Surrogate-model predictions

Crystal; Theory; Remark; Ideal work of separation [J m-2]
Cu3Au(111) on a RuO2(110) substrate; ML-predicted r²SCAN+rVV10; this method has passed no lab check, and failed one on pairs that react; 1.7
cubic Mo3Ga(111)/monoclinic Pt6Si5(001) junction; ML-predicted r²SCAN+rVV10; -; 4.37
Pb(111) on a BeAl2O4(100) substrate; ML-predicted r²SCAN+rVV10; this method failed a lab check: a work of adhesion's change between two substrates; 0.84
hexagonal Sc5Ge3(10-10)/W(111) (Im-3m) junction; ML-predicted r²SCAN+rVV10; -; 3.98
monoclinic Ta6S(001)/monoclinic TaSb2(001) junction; ML-predicted r²SCAN+rVV10; -; 4.33
rhombohedral CuCrO2(1-102)/orthorhombic ScAlN2(100) [wurtzite (11-20)] junction; ML-predicted r²SCAN+rVV10; -; 1.52
hexagonal VB2(10-12)/cubic RbH(110) junction; ML-predicted r²SCAN+rVV10; this method failed a lab check: work of separation; 1.54
R-3m PdCoO2(01-12) on P21/c Pd7Se2(001); ML-predicted r²SCAN+rVV10; -; 1.54